Formula; Theory; Remark; Unrelaxed work of separation [J m⁻²]
Ta3Sc on amorphous Al2O3; ML-DFT-r2SCAN; a learned potential made the glass; 3.7
crystalline Ti₃Tl/a-HfO₂; ML-DFT-r2SCAN; a learned potential made the glass; 3.4
Hg₃Hf/a-ZrO₂, with 4.5 O/nm² at the interface; ML-DFT-r2SCAN; a learned potential made the glass; 3.7
Ti₃V/a-ZrO₂, with 7 O/nm² at the interface; ML-DFT-r2SCAN; a learned potential made the glass; 3.6
ScZr on amorphous HfO2; ML-DFT-r2SCAN; a learned potential made the glass; 4.0
Tl3Ru on amorphous SiO2; ML-DFT-r2SCAN; a learned potential made the glass; 0.1
Cr₃Ru/a-SiO₂; ML-DFT-r2SCAN; a learned potential made the glass; 1.5
Tl₃Cu/a-ZrO₂; ML-DFT-r2SCAN; a learned potential made the glass; 0.3
Os₃Ta/a-ZrO₂, with 7 O/nm² at the interface; ML-DFT-r2SCAN; a learned potential made the glass; 2.8
Al₃Be/a-Al₂O₃; ML-DFT-r2SCAN; a learned potential made the glass; 1.8
crystalline W₃Ta/a-Al₂O₃; ML-DFT-r2SCAN; a learned potential made the glass; 2.8
crystalline HfMoC₂/a-Al₂O₃, with 7 O/nm² at the interface; ML-DFT-r2SCAN; a learned potential made the glass; 2.1
crystalline Zr₃Mo/a-HfSiO₄; ML-DFT-r2SCAN; a learned potential made the glass; 3.0
Y₃Mo/a-Al₂O₃; ML-DFT-r2SCAN; a learned potential made the glass; 3.6
largely disordered AlHf/a-HfO₂; ML-DFT-r2SCAN; a learned potential made the glass; 3.2
Ag₃Ta/a-HfO₂; ML-DFT-r2SCAN; a learned potential made the glass; 0.8
Ta₃Sc/a-HfSiO₄; ML-DFT-r2SCAN; a learned potential made the glass; 2.8
PtV/a-HfO₂; ML-DFT-r2SCAN; a learned potential made the glass; 2.9
crystalline Zr₃AlC₄/a-Al₂O₃, with 7 O/nm² at the interface; ML-DFT-r2SCAN; a learned potential made the glass; 1.7
largely disordered RuTl/a-HfO₂; ML-DFT-r2SCAN; a learned potential made the glass; 0.6
crystalline AgPt/a-ZrO₂; ML-DFT-r2SCAN; a learned potential made the glass; 0.9
largely disordered HfY/a-HfO₂; ML-DFT-r2SCAN; a learned potential made the glass; 4.3
largely disordered BeW on amorphous Al2O3; ML-DFT-r2SCAN; a learned potential made the glass; 2.9
Sb₃Mo/a-ZrO₂, with 2 O/nm² at the interface; ML-DFT-r2SCAN; a learned potential made the glass; 1.2